# Values estimated by a neural network (not first-principles results)

At the ML-r2SCAN meta-GGA level, BaAl4O7 (Pmn21) shows an E_f of -3.3 eV/atom.
According to an ML model of a learned potential, amorphous TiSiMgON (20.1 at.% Ti, 12.8 at.% Si, 3.6 at.% Mg, 52.1 at.% O and 11.4 at.% N) has a density ρ of 3.5 g/cm3.